Estimates for ideal, clean interfaces

- P213 RhSi(100) on Fm-3m LaTe(100): ML-r2SCAN+rVV10 separation work 2.03 J/m2
- body-centered cubic W(100)/body-centered cubic Na(111): ML-r2SCAN+rVV10 separation work 1.4 J/m2
- hexagonal PbI2(0001)/hexagonal YSF(10-10): ML-r2SCAN+rVV10 separation work 0.16 J/m2
- P6/mmm HfB2(0001) on R3m KNO3(11-20): ML-r2SCAN+rVV10 (remark: this method failed a lab check: work of separation) separation work 4.84 J/m2
- B2 YbIn(111)/orthorhombic SrSn(010): ML-r2SCAN+rVV10 separation work 1.18 J/m2
- Cu3Au-type HfIr3(100)/cubic PbS(100): ML-r2SCAN+rVV10 (remark: this method failed a lab check: work of separation) separation work 2.3 J/m2
- cubic MgAu(110)/cubic SiC2N4(110): ML-r2SCAN+rVV10 (remark: this method failed a lab check: work of separation) separation work 0.61 J/m2
- tetragonal AgGaSe2(103)/hexagonal MoTe2(0001): ML-r2SCAN+rVV10 separation work 0.25 J/m2
- L12 VRh3(110)/rhombohedral Sb2Te3(0001): ML-r2SCAN+rVV10 (remark: this method failed a lab check: work of separation) separation work 2.18 J/m2
- trigonal Te(10-10)/monoclinic Zn2V2O7(110): ML-r2SCAN+rVV10 separation work 0.27 J/m2
- interface between CoAl(110) and CaO(110) (rock salt structure): ML-r2SCAN+rVV10 (remark: this method failed a lab check: a work of adhesion's change between two substrates) ideal work of separation (W_sep) 1.52 J/m2
- hexagonal Ti2InN(0001)/NaCl-type GdSb(100): ML-r2SCAN+rVV10 separation work 2.94 J/m2